Machine-learning estimates for known or invented materials (not first-principles results)

With ML-r2SCAN with HSE06 band edges, we obtain for F replacing O in Si₅O₂₅P₆ (space group R-3) (at the chemical potential limit most favorable to the defect) (remark: further charges may be stable) a formation energy with Fermi level in mid gap of 1.32 eV.
Calculations on a P interstitial in C (space group Fd-3m) (at the chemical potential limit most favorable to the defect) with ML-r2SCAN with HSE06 band edges (remark: further charges may be stable) yield a formation energy with Fermi level in mid gap of 8.67 eV.
Calculations on N replacing O in NbBiO₄ (space group I4₁/a) (at the chemical potential limit most favorable to the defect) with ML-r2SCAN with HSE06 band edges (remark: further charges may be stable) yield a formation energy with Fermi level in mid gap of 2.26 eV.
Calculations on H on O's site in MgV2O6 (space group C2/m) (in the growth that favours it most) with ML-r2SCAN with HSE06 band edges (remark: further charges may be stable) yield a formation energy with Fermi level in mid gap of 0.43 eV.